1. Rb3NaMn2Cl8 (P-3m1): ML-r²SCAN+U+rVV10 shifted to the HSE06 gap photon energy at which the direct absorption coefficient reaches 10 μm⁻¹ 6.5 eV